Surrogate-model predictions for materials that may not exist

a-Ta0.51Si0.41Sc0.08O2.215
functional: ML-r²SCAN
remark: a learned potential made the glass
estimated energy gap including band tails: 3.9 eV

a-Si0.21Se0.79
functional: ML-HSE06
remark: a learned potential made the glass
estimated bandgap without tail states: 2.6 eV

amorphous S81Cr10Mg9 oxynitride with 11% N
functional: ML-r²SCAN
remark: a learned potential made the glass
estimated energy gap including band tails: 2.8 eV

a-GeAlOxNy (Ge:Al = 54:46, O:N = 72:28)
functional: ML-HSE06
remark: a learned potential made the glass
estimated energy gap including band tails: 3.8 eV

amorphous Ge35Sc12Al6Se47
functional: ML-r2SCAN+D3
remark: a learned potential made the glass
estimated bandgap without tail states: 1.7 eV

a-Ge0.55Sb0.11Te0.19Se0.15
functional: ML-r2SCAN+D3
remark: a learned potential made the glass
estimated bandgap without tail states: 1.1 eV

a-Al0.75Si0.18Sr0.07O1.555
functional: ML-HSE06
remark: a learned potential made the glass
estimated energy gap including band tails: 5.3 eV

a-Si0.74Al0.21Ta0.05O1.92
functional: ML-r²SCAN
remark: a learned potential made the glass
estimated energy gap including band tails: 4.4 eV

a-Y0.42Si0.35Mg0.23O1.56
functional: ML-r²SCAN
remark: a learned potential made the glass
estimated energy gap including band tails: 4.4 eV

amorphous Mg72Ga28 oxynitride with 28% N
functional: ML-HSE06
remark: a learned potential made the glass
estimated energy gap including band tails: 3.1 eV

a-SrSiOxNy (Sr:Si = 55:45, O:N = 73:27)
functional: ML-r²SCAN
remark: a learned potential made the glass
estimated energy gap including band tails: 2.8 eV

amorphous Ge16Ga25Te59
functional: ML-HSE06
remark: a learned potential made the glass
estimated bandgap without tail states: 1.5 eV

a-SiAlOxNy (Si:Al = 96:4, O:N = 88:12)
functional: ML-r²SCAN
remark: a learned potential made the glass
estimated energy gap including band tails: 4.3 eV

amorphous As97Sc3 oxide
functional: ML-HSE06
remark: a learned potential made the glass
estimated energy gap including band tails: 4.4 eV

a-Si0.75Y0.25O1.875
functional: ML-HSE06
remark: a learned potential made the glass
estimated energy gap including band tails: 5.9 eV

a-Si0.61Ta0.23Al0.16O2.035
functional: ML-r²SCAN
remark: a learned potential made the glass
estimated energy gap including band tails: 3.8 eV

a-SiTaScAlOxNy (Si:Ta:Sc:Al = 58:23:14:5, O:N = 77:23)
functional: ML-r²SCAN
remark: a learned potential made the glass
estimated energy gap including band tails: 2.9 eV

a-Ge0.14Si0.05Te0.81
functional: ML-HSE06
remark: a learned potential made the glass
estimated bandgap without tail states: 1.3 eV

a-SiTaOxNy (Si:Ta = 61:39, O:N = 79:21)
functional: ML-HSE06
remark: a learned potential made the glass
estimated energy gap including band tails: 3.6 eV

a-Ge0.79Ti0.21O2
functional: ML-r²SCAN
remark: a learned potential made the glass
estimated energy gap including band tails: 3.6 eV

a-SrSiTiOxNy (Sr:Si:Ti = 56:41:3, O:N = 63:37)
functional: ML-HSE06
remark: a learned potential made the glass
estimated energy gap including band tails: 3.3 eV

amorphous Si81Ta19 oxynitride with 17% N
functional: ML-r²SCAN
remark: a learned potential made the glass
estimated energy gap including band tails: 2.7 eV

a-YSiAlOxNy (Y:Si:Al = 47:31:22, O:N = 81:19)
functional: ML-r²SCAN
remark: a learned potential made the glass
estimated energy gap including band tails: 3.6 eV

amorphous Ga58Al42 oxide
functional: ML-HSE06
remark: a learned potential made the glass
estimated energy gap including band tails: 4.5 eV

amorphous La59Te30Y11 oxide
functional: ML-HSE06
remark: a learned potential made the glass
estimated energy gap including band tails: 4.1 eV

a-Si0.11As0.24Sb0.14Se0.51
functional: ML-r2SCAN+D3
remark: a learned potential made the glass
estimated bandgap without tail states: 1.7 eV

amorphous Si11Sb12Se77
functional: ML-r2SCAN+D3
remark: a learned potential made the glass
estimated bandgap without tail states: 1.5 eV

amorphous S42As12Se46
functional: ML-HSE06
remark: a learned potential made the glass
estimated bandgap without tail states: 2.5 eV

a-SiSrYOxNy (Si:Sr:Y = 83:12:5, O:N = 75:25)
functional: ML-HSE06
remark: a learned potential made the glass
estimated energy gap including band tails: 4.6 eV

a-Ge0.18Sb0.15Te0.35Se0.32
functional: ML-r2SCAN+D3
remark: a learned potential made the glass
estimated bandgap without tail states: 1.2 eV

a-Al0.58Sr0.24Y0.1Sc0.08O1.38
functional: ML-r²SCAN
remark: a learned potential made the glass
estimated energy gap including band tails: 4.0 eV

a-Ge0.05Si0.24As0.4Se0.31
functional: ML-HSE06
remark: a learned potential made the glass
estimated bandgap without tail states: 2.1 eV